# Properties predicted by machine learning for known or invented materials

K$_{3}$CuAg$_{3}$AsSe$_{7}$ in Cmmm, No. 65 by ML-r2SCAN+rVV10 (remark: probably metallic, and in good metals electrons carry most of the heat) -> minimum lattice thermal conductivity 0.415 W/(m K)
Ac3BiSc2S6 in I-4m2 by ML-r2SCAN+rVV10 shifted to the HSE06 gap -> estimated onset above band gap 0.370 eV
InGaVF$_{6}$ (indium gallium vanadium fluoride) in P312, No. 149 by ML-r2SCAN+U and HSE06 -> electronic polarisability 11.2 Å³ per formula unit
YZr$_{2}$TaC$_{4}$ (yttrium zirconium tantalum carbide) in P2/m, No. 10 by ML-r2SCAN -> interband ε2 (3 eV) 10.0
SbV$_{4}$O$_{12}$ in P-1, No. 2 by ML-r2SCAN shifted to the HSE06 gap -> estimated onset above band gap 0.089 eV
a-Si<sub>0.79</sub>Y<sub>0.11</sub>B<sub>0.1</sub>O<sub>x</sub> by ML-r2SCAN with HSE06's shift (remark: a learned potential made the glass; this method failed a lab check) -> refractive index at 633 nm 1.520
Ba$_{4}$MnFe$_{3}$O$_{12}$ (barium manganese iron oxide) in Fmmm, No. 69 by ML-r2SCAN+U -> absorption of a small sphere in water (400 to 700 nm) 13.3 μm²/μm³
CaSnO3 in R-3, Li on Ca's site by ML-DD-RSH-CAM (remark: further charges may be stable) -> transition level below conduction band (+1/0) 4.65 eV
Ca$_{8}$LuCr$_{7}$F$_{40}$ (calcium lutetium chromium fluoride) in P-1, No. 2 by ML-r2SCAN+U -> magnetisation 0.141 T
Mn9Zn in C2/m by ML-r2SCAN -> size of the spin polarisation at Fermi level 0.8 %
As2Ge2O5 in R3m, at 300 K by ML-r2SCAN+rVV10 -> frequency below which heat is carried (50%) 36.0 cm-1
Nd$_{2}$GeO$_{5}$ in Pnma, No. 62, for T = 300 K by ML-r2SCAN -> frequency below which heat is carried (90%) 137 cm-1